Learned estimates of DFT results for real and hypothetical materials

We ran ML-DFT-r2SCAN on the (001) surface of LiBaP3O9 (P-1) and found that its E − E$_{VBM}$ of occupied surface states is 0.6 eV.

We ran ML-DFT-r2SCAN on the (001) monoclinic Ga$_{4}$GeO$_{8}$ surface (C2/m) and found that its E − E$_{VBM}$ of occupied surface states is 1.5 eV.

We ran ML-DFT-r2SCAN on the (21-31) surface of LiSbSe2 (R-3) and found that its E − E$_{VBM}$ of occupied surface states is 0.16 eV.

We ran ML-r2SCAN+rVV10 on the (10-110) surface of KNdS2 (R-3m) and found that its E − E$_{VBM}$ of occupied surface states is 0.17 eV.

When the (010) orthorhombic RbTi$_{3}$NbO$_{9}$ surface (Pmn2$_{1}$) is calculated with ML-DFT-r2SCAN, the E − E$_{VBM}$ of occupied surface states is 0.21 eV.

We ran ML-DFT-r2SCAN on the (100) cubic Y$_{3}$Bi$_{5}$O$_{12}$ surface (Ia-3d) and found that its E − E$_{VBM}$ of occupied surface states is 0.27 eV.

When the (101) tetragonal SrAgSeF surface (P4/nmm) is calculated with ML-DFT-r2SCAN, the E − E$_{VBM}$ of occupied surface states is 0.6 eV.

When the (211) orthorhombic Y$_{3}$SbO$_{7}$ surface (Amm2) is calculated with ML-DFT-r2SCAN, the E − E$_{VBM}$ of occupied surface states is 0.29 eV.

When the (21-30) trigonal Rb$_{2}$PtC$_{2}$ surface (P-3m1) is calculated with ML-DFT-r2SCAN, the E − E$_{VBM}$ of occupied surface states is 0.6 eV.

When the (201) orthorhombic TiSiO$_{4}$ surface (Cmmm) is calculated with ML-DFT-r2SCAN, the E − E$_{VBM}$ of occupied surface states is 0.20 eV.

We ran ML-DFT-r2SCAN on the (310) orthorhombic Bi$_{2}$GeO$_{5}$ surface (Cmc2$_{1}$) and found that its E − E$_{VBM}$ of occupied surface states is 0.38 eV.

We ran ML-r2SCAN+rVV10 on the (101) surface of MgHgZn2S4 (I-42m) and found that its E − E$_{VBM}$ of occupied surface states is 0.53 eV.

When the (10-11) hexagonal Gd$_{3}$CuSnS$_{7}$ surface (P6$_{3}$) is calculated with ML-DFT-r2SCAN, the E − E$_{VBM}$ of occupied surface states is 0.36 eV.

When the (001) monoclinic BaCu(GeO$_{3}$)$_{2}$ surface (C2/c) is calculated with ML-DFT-r2SCAN, the E − E$_{VBM}$ of occupied surface states is 0.18 eV.

When the (100) monoclinic SrPd(PO$_{4}$)$_{2}$ surface (C2/c) is calculated with ML-DFT-r2SCAN, the E − E$_{VBM}$ of occupied surface states is 0.27 eV.

We ran ML-r2SCAN+U on the (01-12) surface of AlGaF6 (R-3) and found that its E − E$_{VBM}$ of occupied surface states is 1.9 eV.